Calculated results with some random noise added

With approximate HSE06, we obtain for the nearest-neighbour configuration of a single C atom replacing Al and substitutional C on the O site in sapphire (Al2O3) (remark: the host may rearrange around C_Al–C_O(+7); C_Al–C_O(+7) may not be converged; C_Al–C_O(+5) may not be converged; the host may rearrange around C_Al–C_O(+5); a level of C_Al–C_O may be missing) a transition level above valence band (+7/+5) of 0.32 eV.

With approximate HSE06, we obtain for an O atom at an interstitial site beside a Be atom occupying a Si site in 4H-SiC (remark: Be_Si–O_i can rearrange into a lower defect) a binding energy at E_F = the conduction band's bottom of -0.41 eV.

With approximate HSE06, we obtain for a single Sn atom replacing Hf paired with substitutional La on the Hf site at nearest-neighbour distance in baddeleyite-type HfO2 a Fermi-level-dependent binding energy at mid-gap of 0.36 eV.

With approximate HSE06, we obtain for Al occupying one Zr site with one H atom in an interstitial position as its nearest neighbour in monoclinic ZrO2 in P21/c a E(0/-2) − E_VBM of 4.13 eV.